Learned estimates of DFT results for known or invented materials.

Compound  Space group  Functional  Result
triclinic Tl7H2I7O8  #1  ML-r2SCAN+rVV10  mh* 1.74 m_e
rhombohedral Ni6In9TlTe3Se15  #146  ML-r2SCAN+rVV10  mh* 3.6 m_e
monoclinic In3CrTl6Al2Te12  #4  ML-r2SCAN+rVV10  mh* 0.85 m_e
monoclinic Bi2Mg2O2S3  #12  ML-r2SCAN meta-GGA  mh* 0.51 m_e
monoclinic P5H5Cl2RbNbO  #14  ML-r2SCAN+rVV10  mh* 5.0 m_e
tetragonal SnBa3Te4  #123  ML-r2SCAN+rVV10  mh* 0.271 m_e
orthorhombic CrMnLaSr3O8  #38  ML-r2SCAN+U+rVV10  mh* 3.3 m_e
tetragonal Mg6B2Se3S4  #123  ML-r2SCAN meta-GGA  mh* 0.78 m_e
hexagonal GaBa3Cl3F6  #176  ML-r2SCAN meta-GGA  mh* 5.0 m_e
CaGaF5  P-1  ML-r2SCAN+rVV10  mh* 10.7 m_e
rhombohedral WCr3O6  #148  ML-r2SCAN+U  mh* 5.9 m_e
rhombohedral LuLaBa3S6  #167  ML-r2SCAN+rVV10, without spin-orbit coupling, averaged at 300 K, over all directions  average hole effective mass 1.76 m_e